At the ML-r²SCAN level, Nb3Mg3N (P1, #1) shows a predicted band-gap energy of 0.00 eV.